Predictions of a model fitted to DFT for known or invented materials (not calculations):

When CrTa6C3S6 (C2/m) is calculated with ML-r2SCAN, the DOS(EF) is 0.24 per eV per atom.